Machine-learning estimates for materials that may not exist.

Within ML-HSE06, zinc beryllium selenide (ZnBe2Se3) (No. 5) is found to have a high-frequency dielectric constant ε_∞ of 5.8. Within ML-HSE06, Sr3Ca10Zn2Cd3O18 (No. 4) is found to have a high-frequency dielectric constant ε_∞ of 3.7. lithium aluminum phosphide (LiAlP2) (No. 29) was studied in ML-r2SCANh, where its high-frequency dielectric constant ε_∞ equals 8. La2Si2O7 (No. 14) was studied in ML-r2SCAN and HSE06, where its high-frequency dielectric constant ε_∞ equals 3.1. tin sulfide (Sn2S5) (No. 87) was studied in ML-r2SCAN and r2SCAN+rVV10, where its high-frequency dielectric constant ε_∞ equals 6.6. thallium cerium silver sulfide (TlCeAgS3) (No. 63) was studied in ML-r2SCAN, where its clamped-ion permittivity ε_∞ computed with the r2SCAN functional equals 8. zinc scandium gallium oxide (ZnScGaO4) (No. 10) was studied in ML-r2SCAN, where its high-frequency dielectric constant ε_∞ equals 4.0. Within ML-PBEsol+U, on the structure from r2SCAN+U, iron titanium niobium oxide (FeTi2NbO8) (No. 65) is found to have a high-frequency dielectric constant ε_∞ of 7.7. K2GeAu4F16 (No. 82) was studied in ML-r2SCAN, where its clamped-ion permittivity ε_∞ computed with the r2SCAN functional equals 2.6. cesium tantalum sulfide (Cs3TaS4) (No. 217) was studied in ML-HSE06, where its high-frequency dielectric constant ε_∞ equals 3.3. CsTl(HPO4)F2 (No. 20) was studied in ML-r2SCAN+U and HSE06, where its high-frequency dielectric constant ε_∞ equals 2.6. Within ML-HSE06, B16TeSe15 (No. 8) is found to have a high-frequency dielectric constant ε_∞ of 6.8. Within ML-r2SCAN+U and HSE06, mercury titanium oxide (Hg2TiO4) (No. 176) is found to have a high-frequency dielectric constant ε_∞ of 4.3. Within ML-r2SCAN, CdZnPtO4 (Pm) is found to have a clamped-ion permittivity ε_∞ computed with the r2SCAN functional of 6.3. Within ML-r2SCAN, IrAsS (P213) is found to have a clamped-ion permittivity ε_∞ computed with the r2SCAN functional of 14. K3CrO4F (No. 215) was studied in ML-r2SCAN, where its high-frequency dielectric constant ε_∞ equals 2.4. Ba2Sr2AsPF2 (P21) was studied in ML-r2SCAN, where its clamped-ion permittivity ε_∞ computed with the r2SCAN functional equals 5.5. Within ML-HSE06, on the structure from r2SCAN+rVV10, yttrium gallium telluride (YGaTe3) (No. 40) is found to have an ε_∞ (HSE06) of 7.4. PtGeSeS2 (C2/m) was studied in ML-r2SCAN and r2SCAN+rVV10, where its high-frequency dielectric constant ε_∞ equals 7.4. Within ML-r2SCAN, MgSnO3 (R3c) is found to have a clamped-ion permittivity ε_∞ computed with the r2SCAN functional of 3.7. Within ML-HSE06, AcLa2MnO6 (P21/c) is found to have a high-frequency dielectric constant ε_∞ of 4.4. magnesium gallium sulfide (MgGa4S7) (No. 31) was studied in ML-HSE06, where its high-frequency dielectric constant ε_∞ equals 4.7. Ag16Cd7SnSi8S32 (No. 8) was studied in ML-r2SCAN, where its clamped-ion permittivity ε_∞ computed with the r2SCAN functional equals 6.1. Within ML-HSE06, on the structure from r2SCAN, samarium yttrium tantalum oxide (Sm4YTaO9) (No. 121) is found to have an ε_∞ (HSE06) of 4.8. lithium chromium hafnium sulfide (LiCrHfS4) (No. 74) was studied in ML-HSE06, where its high-frequency dielectric constant ε_∞ equals 6.3. Within ML-HSE06, CaGeCoF6 (No. 102) is found to have a high-frequency dielectric constant ε_∞ of 2.4. Within ML-HSE06, BaAc2Cr2O7 (P21/m) is found to have a high-frequency dielectric constant ε_∞ of 4.6. Within ML-r2SCAN, cesium beryllium hydride (CsBe2H5) (No. 62) is found to have a clamped-ion permittivity ε_∞ computed with the r2SCAN functional of 2.7. Li3BaSrPN4 (No. 4) was studied in ML-r2SCAN, where its high-frequency dielectric constant ε_∞ equals 4.9. Within ML-HSE06, FeSb2F12 (No. 2) is found to have a high-frequency dielectric constant ε_∞ of 2.1. Zn4PS2Br (No. 121) was studied in ML-r2SCAN, where its clamped-ion permittivity ε_∞ computed with the r2SCAN functional equals 5.8. Ca9Ti2Nb2O18 (Pna21) was studied in ML-HSE06, where its high-frequency dielectric constant ε_∞ equals 3.8.